Values estimated by a neural network for real and hypothetical materials (not first-principles results).

According to ML-DFT-r2SCAN, rhenium in platinum at 750 K has a free energy of grain boundary segregation of 0.00 eV.
According to ML-r2SCAN+rVV10, amorphous 31.7B<sub>2</sub>O<sub>3</sub>·30.9In<sub>2</sub>O<sub>3</sub>·37.4HfO<sub>2</sub> (remark: a learned potential made the glass) has a Young's modulus of 96 GPa.
According to ML-r2SCAN+rVV10, amorphous P<sub>0.51</sub>Y<sub>0.43</sub>B<sub>0.06</sub>O<sub>0.766</sub>N<sub>0.83</sub> (remark: a learned potential made the glass) has a formation energy E<sub>f</sub> of -2.21 eV/atom.
According to ML-r2SCAN+rVV10 with HSE06 band edges, the Ta(110)/single-layer HfSe<sub>2</sub> contact (remark: this method failed a lab check) has an E<sub>c</sub> − E<sub>F</sub> at the interface of 0.30 eV.
According to ML-DFT-r2SCAN, MgCd<sub>4</sub>O<sub>5</sub> (No. 12) (at 300 K) has a k<sub>L</sub> (no isotope scattering) of 5.0 W m⁻¹ K⁻¹.
According to ML-r2SCAN+rVV10 with HSE06 band edges, the Sr<sub>3</sub>SiO<sub>5</sub>(101) [P4/ncc]/Sb<sub>2</sub>Te<sub>3</sub>(0001) [R-3m] heterointerface has a valence-band edge of Sr<sub>3</sub>SiO<sub>5</sub> above that of Sb<sub>2</sub>Te<sub>3</sub> of -1.97 eV.
At the ML-r2SCAN+rVV10 level, K<sub>2</sub>TiBr<sub>6</sub> (No. 225) shows an effective mass of electrons of 2.22 m₀.
According to ML-DFT-r2SCAN, SiGe(110) contacted by NbB<sub>2</sub> has an interface energy E<sub>int</sub> of 1.24 J m⁻².
At the ML-DFT-HSE06 level, a neutral O vacancy defect in Sr<sub>2</sub>MgMn<sub>2</sub>O<sub>7</sub> (No. 113) (O-rich) shows a defect formation enthalpy ΔH<sub>f</sub> of 2.58 eV.
According to ML-DFT-HSE06, a Ca-on-O antisite in CaPoO<sub>3</sub> (No. 148) (remark: further charges may be stable) has an E(0/-) - E<sub>VBM</sub> of 2.75 eV.
At the ML-r2SCAN with HSE06 band edges level, Si(001) contacted by ScAs, with B segregated at the interface (remark: this method failed a lab check) shows an E<sub>c</sub> − E<sub>F</sub> at the interface of 0.38 eV.
At the ML-r2SCAN+rVV10 with HSE06 band edges level, P63/mmc BN(0001) on Pnma Bi2S3(100) shows a valence-band edge of BN above that of Bi<sub>2</sub>S<sub>3</sub> of -0.67 eV.